# Learned estimates of DFT results for materials that may not exist

an ML model of the study of adsorption in HSE06 (starting from r2SCAN's structures) gives the (010) facet of V5Cr5Sb8 (#46) an adsorption energy of CO by HSE06 of -1.6 eV.

ML-HSE06 + spin-orbit coupling predicts that the In0.75Al0.25As0.875Sb0.125–In0.6875Ga0.3125As0.4375Sb0.5625 heterointerface, strained to AlAs0.3125Sb0.6875 (001) (remark: this method failed a lab check) has an electron barrier from the first layer into the second of 0.0 eV.

ML-DD-RSH-CAM gives Al on La's site in La3CuGeS7 (P63) (remark: further charges may be stable) a transition level above valence band (+1/0) of 0.6 eV.

ML-r2SCAN+rVV10 predicts that amorphous Ta68As32 oxide (remark: a learned potential made the glass) has a density of 6.4 g/cm³.

ML-r2SCAN+rVV10 gives SrAlTaO5 (#15) a mean electron mass of 1.4 m_e.

ML-r2SCAN+rVV10 predicts that the (100) facet of LiIr4Mg3 (#139) has a surface energy of 2.1 J/m2.

ML-DFT-HSE06 predicts that a hafnium-on-nitrogen antisite (Hf(N)) in Sr7HfN6 (#60) (remark: further charges may be stable) has a transition level above valence band (0/-1) of 2.0 eV.

ML-DFT-r2SCAN gives Ba2SiO4 (#139) (remark: without LO-TO splitting) a top optical phonon of 610 cm-1.